## CaZn₂WN₄(001) surface (Pbca, orthorhombic)
ML-DFT (r2SCAN) results
ionization potential (IP): 4.76 eV

## SbSiTe4 (P-1), (012) surface
ML-DFT (r2SCAN) results
ionization potential (IP): 5.14 eV